Estimated by a model fitted to DFT

Q: What does estimated r²SCAN+rVV10 give for P2/c InTaO4(010) on Pnma LaAsTe(001)?
A: The ideal work of separation (W_sep) is 1.02 J m-2.